Surrogate-model predictions

compound, theory, work of separation (WoS) [J/m^2]
WB(001)/MgB₂(101̄1), surrogate r2SCAN+rVV10, 3.57
Nb₄N₅(100)/β-Co(110), surrogate r2SCAN+rVV10, 2.84